Machine-learning estimates, not calculations

At the ML-estimated HSE06 level, a complex of W on the Al site and a N_i interstitial in wurtzite AlN in P63mc (remark: shallow levels aren't counted) shows a transition level for +3/+2 relative to the VBM of 0.02 eV. According to ML-r2SCAN, vacancy-mediated Ru_Si (V_Si partner) in NiSi2 (fluorite-type) has a rate-limiting migration barrier of 2.17 eV. According to ML-predicted HSE06, Ge substituting for Sn adjacent to the Sn monovacancy in rutile SnO2 has a binding energy (positive if they attract) (Ge_Sn(0) + v_Sn(-3) → Ge_Sn–v_Sn(-3)) of 0.54 eV. According to ML-HSE06, the 1NN complex of In substituting for Ge with one Si atom in place of a host Ge atom in germanium has an association energy for In_Ge(-1) + Si_Ge(0) → In_Ge–Si_Ge(-1) of 0 eV. At the surrogate HSE06 level, Ge on Mo's site next to interstitial K in 2H-MoS2 in P63/mmc (remark: shallow levels aren't counted) shows a 0/-1 level relative to the VBM of 0.34 eV. According to surrogate HSE06, O on Si's site next to Ru on Si's site in diamond cubic Si in Fd-3m has a binding energy (positive if they attract) (O_Si(0) + Ru_Si(+1) → O_Si–Ru_Si(+1)) of 1.97 eV. At the ML-predicted r²SCAN level, interstitial vanadium diffusion in 4H-CSi (q = +2) shows a migration barrier of 2.87 eV. According to surrogate HSE06, the N_O-Cr_i complex in HfZrO4 in Pc (an ordered alloy) (remark: shallow levels aren't counted) has a transition level below conduction band (+1/0) of 2.19 eV. According to ML-estimated HSE06, the first-neighbour pair formed by the B-on-Mg substitution and N at an interstitial site in periclase (MgO) has a binding energy (positive if they attract) (B_Mg(+1) + N_i(+1) → B_Mg–N_i(+2)) of 1.74 eV. According to ML-HSE06, Sc at a site normally held by Zn adjacent to Ta at a site normally held by Zn in B4 ZnO has an energy gain upon Sc_Zn(+1) + Ta_Zn(+1) → Sc_Zn–Ta_Zn(+2) of -0.33 eV. According to surrogate HSE06, the 1NN complex of Sc occupying one Zn site with Ga occupying one Zn site in ZnTe in F-43m has a binding energy (positive if they attract) (Fermi level at the conduction band's bottom) of 0.12 eV. According to surrogate HSE06, the F_i defect as a nearest neighbour of C at an interstitial site in 2H-WSe2 in P63/mmc has a binding energy (positive if they attract) (between neutral defects) of 1.9 eV.